Estimates, from a fitted model

# ML-estimated elastic constant c33 [GPa]; ML-estimated characteristic Debye temperature [K]; ML-estimated volume per atom [Å³/atom]
Co14Gd4Eu3: 170 251 16.10
AlS: 38 323 20.9
CrAs2: 230 431 16.08
YSi3: 160 468 17.66
Al3Sr4F17: 120 400 13.06
Na9Ge3N7: 110 427 14.57
P6_3/mmc F2: 11 156 15.11
CoFeO3: 310 579 9.50